Estimated by a model fitted to DFT

{"formula": "cubic MgAl2O4(100)/tetragonal BaMoO4(001)", "xc": "ML-r2SCAN+rVV10", "work of separation [J/m²]": 1.91}
{"formula": "hexagonal Co(10-11)/cubic Al(111)", "xc": "ML-r2SCAN+rVV10", "work of separation [J/m²]": 4.19}
{"formula": "cubic ScAl3(110)/cubic C(110)", "xc": "ML-r2SCAN+rVV10", "remark": "this method failed a lab check: work of separation", "work of separation [J/m²]": 3.66}
{"formula": "orthorhombic MoP2(010)/tetragonal In(001)", "xc": "ML-r2SCAN+rVV10", "work of separation [J/m²]": 1.37}
{"formula": "orthorhombic Y3Ge4(001)/cubic Co(111)", "xc": "ML-r2SCAN+rVV10", "work of separation [J/m²]": 2.84}
{"formula": "P63/mmc Pt2Si3(0001) on Fddd TiGe2(001)", "xc": "ML-r2SCAN+rVV10", "work of separation [J/m²]": 2.61}
{"formula": "cubic CdSe(110)/cubic Rb2TeCl6(110)", "xc": "ML-r2SCAN+rVV10", "work of separation [J/m²]": 0.19}
{"formula": "hexagonal TaGe2(10-10)/cubic HfRu(100)", "xc": "ML-r2SCAN+rVV10", "work of separation [J/m²]": 4.22}
{"formula": "Fm-3m KBr(110) on Cmc21 Ag2GeS3(100)", "xc": "ML-r2SCAN+rVV10", "work of separation [J/m²]": 0.27}
{"formula": "orthorhombic TiSi(001)/cubic ErSb(100)", "xc": "ML-r2SCAN+rVV10", "work of separation [J/m²]": 1.48}
{"formula": "trigonal La2O3(0001)/tetragonal AgAuF4(112)", "xc": "ML-r2SCAN+rVV10", "work of separation [J/m²]": 0.88}
{"formula": "hexagonal Ta3AlC2(0001)/rhombohedral CaSnO3(0001)", "xc": "ML-r2SCAN+rVV10", "remark": "this method failed a lab check: work of separation", "work of separation [J/m²]": 2.23}
{"formula": "tetragonal Nb5Ge3(110)/rhombohedral BaSnF6(10-10)", "xc": "ML-r2SCAN+rVV10", "remark": "this method failed a lab check: work of separation", "work of separation [J/m²]": 1.38}
{"formula": "hexagonal C(0001)/tetragonal TiAl3(112)", "xc": "ML-r2SCAN+rVV10", "work of separation [J/m²]": 0.27}
{"formula": "cubic AlAs(110)/orthorhombic Ca2SnO4(010)", "xc": "ML-r2SCAN+rVV10", "work of separation [J/m²]": 2.18}
{"formula": "cubic KBr(100)/orthorhombic Te2SO7(010)", "xc": "ML-r2SCAN+rVV10", "work of separation [J/m²]": 0.13}
{"formula": "cubic SmRh(110)/cubic Cs2SnCl6(100)", "xc": "ML-r2SCAN+rVV10", "remark": "this method failed a lab check: work of separation", "work of separation [J/m²]": 0.46}
{"formula": "Cu(111) bonded to KBr(001) (rock salt structure)", "xc": "ML-r2SCAN+rVV10", "remark": "this method failed a lab check: a work of adhesion's change between two substrates", "work of separation [J/m²]": 0.41}
{"formula": "hexagonal BaAg5(10-10)/orthorhombic Mg2SiO4(100)", "xc": "ML-r2SCAN+rVV10", "remark": "this method failed a lab check: work of separation", "work of separation [J/m²]": 1.51}
{"formula": "Pd(111) bonded to N-terminated Ti3AlN(111) (antiperovskite structure)", "xc": "ML-r2SCAN+rVV10", "remark": "this method has passed no lab check, and failed one on pairs that react", "work of separation [J/m²]": 3.72}
{"formula": "cubic Mg2Sn(110)/monoclinic ScTaO4(010)", "xc": "ML-r2SCAN+rVV10", "work of separation [J/m²]": 0.72}
{"formula": "cubic SrTl(110)/orthorhombic Nb5B6(010)", "xc": "ML-r2SCAN+rVV10", "work of separation [J/m²]": 2.44}
{"formula": "trigonal Co2AlSi2(01-11)/hexagonal MnAs(10-10)", "xc": "ML-r2SCAN+rVV10", "work of separation [J/m²]": 2.03}
{"formula": "cubic PbS(111)/orthorhombic Ag3PS4(010)", "xc": "ML-r2SCAN+rVV10", "work of separation [J/m²]": 0.29}